Output of a DFT surrogate for real and hypothetical materials (not calculations):

lanthanum tungsten oxide La2WO6 (C2/c) by ML-r²SCAN+U → ion-clamped dielectric constant 4.35
PtTe2(0001)/NaInSe2(10-14) junction by ML-r²SCAN+rVV10 (remark: this method failed a lab check) → interfacial work of separation 0.35 J/m^2